Surrogate-model predictions

[estimated r2SCAN+rVV10] Pm-3m TbHg(111) on C2/m AlWO4(20-1) (remark: this method failed a lab check: work of separation): ideal work of separation (W_sep) = 2.7 J/m²
[estimated r2SCAN+rVV10] LuMg(110) grown on CaH2(100) (remark: this method failed a lab check: work of separation): ideal work of separation (W_sep) = 1.4 J/m²
[estimated r2SCAN+rVV10] Fd-3m MgCu2(111) on Pm-3m FeNi3(111): ideal work of separation (W_sep) = 3.8 J/m²
[estimated r2SCAN+rVV10] BaCO3(001) grown on MgCl2(0001): ideal work of separation (W_sep) = 0.2 J/m²
[estimated r2SCAN+rVV10] MgAu(111) grown on BiOCl(001) (remark: this method failed a lab check: work of separation): ideal work of separation (W_sep) = 0.6 J/m²
[estimated r2SCAN+rVV10] I4/mmm NbGa3(001) on C2/c SrAl4O7(110) (remark: this method failed a lab check: work of separation): ideal work of separation (W_sep) = 1.4 J/m²
[estimated r2SCAN+rVV10] Pm-3m LaMg(110) on I-42d AgAlS2(101) (remark: this method failed a lab check: work of separation): ideal work of separation (W_sep) = 2 J/m²
[estimated r2SCAN+rVV10] rhombohedral MoS2(0001) grown on Cr2O3(0001): ideal work of separation (W_sep) = 0.5 J/m²
[estimated r2SCAN+rVV10] P42/mnm IrO2(110) on P21/m NbSe3(001): ideal work of separation (W_sep) = 1.1 J/m²
[estimated r2SCAN+rVV10] Fm-3m Au(110) on Pm-3m NbIr3(110): ideal work of separation (W_sep) = 3.4 J/m²
[estimated r2SCAN+rVV10] Im-3m Ta(110) on Fm-3m BaF2(111) (remark: this method failed a lab check: work of separation): ideal work of separation (W_sep) = 0.8 J/m²
[estimated r2SCAN+rVV10] P4/nmm BaHBr(001) on Fm-3m BaSe(100): ideal work of separation (W_sep) = 0.5 J/m²
[estimated r2SCAN+rVV10] YPt2(111) grown on Co2FeSi(111): ideal work of separation (W_sep) = 3.6 J/m²
[estimated r2SCAN+rVV10] TaB2(10-11) grown on FeB(210): ideal work of separation (W_sep) = 3 J/m²
[estimated r2SCAN+rVV10] Pnnm NiSb2(101) on P42/m PdS(101) (remark: this method failed a lab check: work of separation): ideal work of separation (W_sep) = 1.1 J/m²
[estimated r2SCAN+rVV10] Zr5Te6(11-20) grown on bcc W(100): ideal work of separation (W_sep) = 3.4 J/m²
[estimated r2SCAN+rVV10] P6222 TaGe2(10-10) on Fm-3m Ag(100): ideal work of separation (W_sep) = 2 J/m²
[estimated r2SCAN+rVV10] Cu2CdGeTe4(001) grown on Na2Te(111): ideal work of separation (W_sep) = 0.4 J/m²
[estimated r2SCAN+rVV10] HfRu(100) grown on BaNb7O9(001): ideal work of separation (W_sep) = 2.5 J/m²
[estimated r2SCAN+rVV10] V6C5(0001) grown on Na3As(0001) (remark: this method failed a lab check: work of separation): ideal work of separation (W_sep) = 1 J/m²
[estimated r2SCAN+rVV10] Fd-3m Bi2Ru2O7(111) on P63/mmc InSe(0001) (remark: this method failed a lab check: work of separation): ideal work of separation (W_sep) = 0.4 J/m²
[estimated r2SCAN+rVV10] Pm-3m BaNbO3(111) on I41/amd TbPO4(110) (remark: this method failed a lab check: work of separation): ideal work of separation (W_sep) = 1.8 J/m²
[estimated r2SCAN+rVV10] BaAg5(0001) grown on LaCu2(0001): ideal work of separation (W_sep) = 2.1 J/m²
[estimated r2SCAN+rVV10] YMg(100) grown on Ti3AlC2(0001): ideal work of separation (W_sep) = 2.6 J/m²
[estimated r2SCAN+rVV10] Ru(0001) grown on Cu3TaS4(110) (remark: this method failed a lab check: work of separation): ideal work of separation (W_sep) = 1.6 J/m²
[estimated r2SCAN+rVV10] Im-3m Nb(100) on Fddd Sc2Te3(001) (remark: this method failed a lab check: work of separation): ideal work of separation (W_sep) = 1.6 J/m²
[estimated r2SCAN+rVV10] Ni3Sn4(100) grown on HoTl(100): ideal work of separation (W_sep) = 3.3 J/m²
[estimated r2SCAN+rVV10] Fm-3m DyH2(111) on P42/mnm MoO2(101): ideal work of separation (W_sep) = 2.6 J/m²
[estimated r2SCAN+rVV10] BaTiF6(01-12) grown on SiO2(001) (P4_12_12): ideal work of separation (W_sep) = 2 J/m²
[estimated r2SCAN+rVV10] WSi2(001) grown on Ti5Si4(001): ideal work of separation (W_sep) = 3.9 J/m²
[estimated r2SCAN+rVV10] R-3m GeSb2Te4(0001) on Fd-3m Si(110): ideal work of separation (W_sep) = 0.7 J/m²
[estimated r2SCAN+rVV10] ZrH2(101) grown on RuSb2(010) (remark: this method failed a lab check: work of separation): ideal work of separation (W_sep) = 1.6 J/m²